orthorhombic Cu$_2$HfF$_8$(013) surface (#23)
functional: ML-r2SCAN meta-GGA
occupied surface-state energy referenced to the valence band top: 0.355 eV

monoclinic BaAu$_2$(SeO$_4$)$_4$(510) surface (#12)
functional: ML-r2SCAN meta-GGA
occupied surface-state energy referenced to the valence band top: 0.352 eV

tetragonal ZrGeO$_4$(100) surface (#141)
functional: ML-r2SCAN meta-GGA
occupied surface-state energy referenced to the valence band top: 0.404 eV

tetragonal Ca$_2$VO$_4$(110) surface (#141)
functional: ML-r²SCAN+U
occupied surface-state energy referenced to the valence band top: 0.195 eV

Bi6WO12 (R-3), (0001) surface
functional: ML-r2SCAN meta-GGA
occupied surface-state energy referenced to the valence band top: 0.141 eV

monoclinic BaIrO$_3$(110) surface (#15)
functional: ML-r2SCAN meta-GGA
occupied surface-state energy referenced to the valence band top: 0.165 eV

BaSr2ZnO4 (Cmcm), (001) surface
functional: ML-r2SCAN meta-GGA
occupied surface-state energy referenced to the valence band top: 0.320 eV

tetragonal Ba$_3$Fe$_2$O$_6$(101) surface (#139)
functional: ML-r²SCAN+U
occupied surface-state energy referenced to the valence band top: 0.180 eV